Crystal  Symmetry  Functional  Bulk modulus [GPa]
monoclinic Hf6Bi2Hg4O3  C2/m, monoclinic  ML-DFT (r2SCAN)  72
trigonal CsK3InHf2ZrSbO12  P3m1, trigonal  ML-DFT (PBEsol)  128